According to ML-HSE06+SOC, the In0.0625Ga0.9375As0.8125Sb0.1875/In0.125Ga0.875As0.125Sb0.875 heterojunction on GaSb(110) (remark: this method failed a lab check) has a ΔEv (first layer relative to the second layer) of -0.19 eV.
According to ML-r2SCAN meta-GGA, amorphous Si23.3Zr14.9O32.1N29.6 (remark: a learned potential made the glass) has an ε(0) of 13.4.
According to ML-r2SCAN, quasi-harmonic to first order, tetragonal ordered K0.5Na0.5AgO in I4/mmm has an αV/3 at 300 K (r2SCAN) of 19.3 ppm/K.
At the ML-r2SCAN+rVV10 with HSE06 band edges level, 1L-arsenene supported on NbN(100) (remark: this method failed a lab check) shows an n-type barrier height of 0.34 eV.
At the ML-r2SCAN with hybrid band edges level, 4H-SiC with an a-Al0.8P0.2O1.7 overlayer (remark: a learned potential made the glass; this method failed a lab check) shows a CBO (insulator relative to the semiconductor) of 1.73 eV.
At the ML-r2SCAN meta-GGA level, a (11-20) slab of trigonal AlGeP in P3m1 shows an ionization potential (IP) of 5.20 eV.
According to ML-r2SCAN meta-GGA, Nb and K on each other's sites in cubic KLaAlNbO6 in F-43m (charge: 0) has a defect formation energy E_form of a closely spaced antisite pair of 5.13 eV.
At the ML-r2SCAN+rVV10 with HSE06 band edges level, Co(0001) on YTaO4(−111) (M′-fergusonite structure) shows an n-type barrier height of 1.86 eV.
According to ML-r2SCAN meta-GGA, Hf2Fe3P in R-3m has an estimated bandgap of 0.00 eV.
According to an ML model of the study of adsorption in HSE06 (starting from r2SCAN+rVV10's structures), a (110) slab of tetragonal NiAsO4 in I4_1md has an energy of sulfur adsorption with the Heyd–Scuseria–Ernzerhof (HSE06) functional of 0.62 eV.
According to ML-r2SCAN+rVV10, a film of scheelite-type CaZnF4(101) on tetragonal PrOBr(001) (remark: this method failed a lab check) has a work per unit area to separate the interface into two free surfaces of 0.38 J/m^2.
According to ML-r2SCAN with HSE06 band edges, an Al-for-Ge substitution in tetragonal CdGeP2 in I-42d (remark: further charges may be stable) has an E(1+/0) - E_VBM of 0.01 eV.